Surrogate-model predictions

B1 MgO, Coᵢ–Sn_Mg complex
functional: ML-estimated DFT-HSE06
remark: shallow levels aren't counted
transition level below conduction band (+5/+4): 6.31 eV

wurtzite AlN (space group P6₃mc, #186), Crᵢ–Si_Al complex
functional: estimated DFT-HSE06
binding energy (positive if they attract) (Si_Al(+1) + Cr_i(-1) → Si_Al–Cr_i(0)): 1.17 eV

4H-CSi, Nᵢ–Al_Si complex
functional: ML-DFT-HSE06
remark: shallow levels aren't counted
transition level above valence band (-1/-2): 2.65 eV

wurtzite ZnO (space group P63mc), Fe on Zn's site next to Zr on Zn's site
functional: ML-DFT-HSE06
binding energy (positive if they attract) (Fermi level at the valence band's top): -0.85 eV

wurtzite GaN, Ga-vacancy-assisted migration of Ga-site Zr, q = -2
functional: surrogate DFT-r2SCAN
migration barrier: 2.37 eV

diamond (C), vanadium in an interstitial position paired with Cr in an interstitial position
functional: ML-estimated DFT-HSE06
remark: shallow levels aren't counted
transition level below conduction band (+3/+2): 4.58 eV

monoclinic HfO2 (space group P21/c), Te on O's site next to a vacancy of O
functional: ML-DFT-HSE06
binding energy (positive if they attract) (Te_O(-1) + v_O(-1) → Te_O–v_O(-2)): 1.46 eV

ZnTe (space group F-43m), Y on Zn's site next to interstitial Zn
functional: ML-predicted DFT-HSE06
binding energy (positive if they attract) (Y_Zn(+1) + Zn_i(0) → Y_Zn–Zn_i(+1)): 0.37 eV

monoclinic ZrO2 (space group P21/c), Ag on Zr's site next to Li on Zr's site
functional: estimated DFT-HSE06
binding energy (positive if they attract) (Ag_Zr(-2) + Li_Zr(-3) → Ag_Zr–Li_Zr(-5)): -0.44 eV

N₂OSi₂ (space group Cmc2₁, #36), Feᵢ–Fe_Si complex
functional: ML-DFT-HSE06
binding energy (positive if they attract) (Fe_Si(-1) + Fe_i(+1) → Fe_Si–Fe_i(0)): 1.65 eV

zinc-blende CdTe, Y_Cd–I_Te complex
functional: estimated DFT-HSE06
binding energy (positive if they attract) (I_Te(+1) + Y_Cd(+1) → I_Te–Y_Cd(+2)): -0.25 eV

diamond cubic Si (space group Fd3̄m, #227), S_Si–Mg_Si complex
functional: ML-estimated DFT-HSE06
binding energy (positive if they attract) (between neutral defects): 3.24 eV

2H-WS2 (space group P63/mmc), La on W's site next to interstitial Li
functional: ML-predicted DFT-HSE06
remark: shallow levels aren't counted
transition level below conduction band (0/-1): 0.93 eV

beta-Ga₂O₃, Niᵢ–Ti_Ga complex
functional: estimated DFT-HSE06
binding energy (positive if they attract) (Fermi level at the conduction band's bottom): 0.15 eV

α-quartz O₂Si, P_O–Nb_Si complex
functional: estimated DFT-HSE06
remark: shallow levels aren't counted
transition level above valence band (-1/-2): 7.08 eV

BN (space group F4̄3m, #216), Si_N–Li_B complex
functional: surrogate DFT-HSE06
binding energy (positive if they attract) (Li_B(-1) + Si_N(+1) → Li_B–Si_N(0)): 3.32 eV

α-Ge, Naᵢ–Cᵢ complex
functional: ML-estimated DFT-HSE06
binding energy (positive if they attract) (C_i(-1) + Na_i(+1) → C_i–Na_i(0)): 0.84 eV

c-In₂O₃, Oᵢ–Li_In complex
functional: estimated DFT-HSE06
binding energy (positive if they attract) (Li_In(-1) + O_i(+1) → Li_In–O_i(0)): 2.43 eV

beta-N₄Si₃, V_Si–Re_Si complex
functional: ML-DFT-HSE06
binding energy (positive if they attract) (Re_Si(+1) + v_Si(-1) → Re_Si–v_Si(0)): 2.5 eV

θ-Al₂O₃ (space group C2/m, #12), Nb_Al–Ge_Al complex
functional: estimated DFT-HSE06
remark: shallow levels aren't counted
transition level above valence band (-1/-2): 6.54 eV

cubic Sc2O3 (space group Ia-3), W on Sc's site next to interstitial N
functional: estimated DFT-HSE06
remark: shallow levels aren't counted
transition level above valence band (0/-1): 3.89 eV

zinc-blende GaP (space group F4̄3m, #216), Naᵢ–Naᵢ complex
functional: ML-estimated DFT-HSE06
remark: shallow levels aren't counted
transition level above valence band (+2/0): 2.15 eV

C54 Si₂Ti, Ti-vacancy-assisted migration of Ti-site B
functional: ML-DFT-r2SCAN
migration barrier: 3.19 eV

rutile GeO₂, Zn_Ge–F_O complex
functional: ML-predicted DFT-HSE06
binding energy (positive if they attract) (F_O(+1) + Zn_Ge(-1) → F_O–Zn_Ge(0)): 1.12 eV

rhombohedral AlLaO₃ (space group R3̄c, #167), Hᵢ–Na_Al complex
functional: ML-predicted DFT-HSE06
binding energy (positive if they attract) (Na_Al(-1) + H_i(+1) → Na_Al–H_i(0)): 0.8 eV

2H-MoS₂, Fᵢ–Ag_Mo complex
functional: surrogate DFT-HSE06
binding energy (positive if they attract) (Ag_Mo(0) + F_i(-1) + h⁺ → Ag_Mo–F_i(0)): 0.5 eV

zircon-type O₄SiZr, Clᵢ–Mo_Si complex
functional: ML-predicted DFT-HSE06
remark: shallow levels aren't counted
transition level above valence band (-1/-2): 5.94 eV

zinc-blende SeZn, P interstitial migration, q = +5
functional: ML-predicted DFT-r2SCAN
migration barrier: 2.31 eV

ZB InP, Ga_P–Ga_P complex
functional: estimated DFT-HSE06
remark: shallow levels aren't counted
transition level above valence band (0/-1): 0.95 eV

ZB AsGa, Y_Ga–W_Ga complex
functional: ML-DFT-HSE06
binding energy (positive if they attract) (W_Ga(-1) + Y_Ga(0) → W_Ga–Y_Ga(-1)): 0.13 eV